Pt2Zn4GaMg [P-6m2] by ML-DFT-r2SCAN => reflectivity for light of wavelength 450 nm 51.9 %
MgFePtSi [F-43m] by ML-DFT-r2SCAN => modulus of elasticity 156 GPa
GaMgPt [P63/mmc] by ML-DFT-r2SCAN => reflectivity for light of wavelength 450 nm 52.9 %
Au4Cd3K5Zn [I4/m] by ML-DFT-r2SCAN => cohesion energy 2.00 eV atom⁻¹
Ba2Cu3InSc2Sr6Y6 [Cmm2] by ML-DFT-r2SCAN => DOS(E_F) (with SOC) 0.87 per eV per atom
BiHf2Sc [P4/mmm] by ML-DFT-r2SCAN => E_coh (SOC) 4.60 eV atom⁻¹
IrRuZn4 [P4/mmm] by ML-DFT-r2SCAN => average interband ε₂ between 800 and 2500 nm 21.1
Ge2W5Zr5 [C2/m] by ML-DFT-r2SCAN => N(E_F) 0.614 per eV per atom